Estimated by a model fitted to DFT

h-BN (P63/mmc), O on N's site next to Ti on B's site by surrogate DFT-HSE06 (remark: shallow levels aren't counted) -> (+/0) donor level above the valence band 3.07 eV
MgO (Fm-3m), P on Mg's site next to Sr on Mg's site by ML-predicted DFT-HSE06 (remark: shallow levels aren't counted) -> (+/−) transition level above the valence band 5.19 eV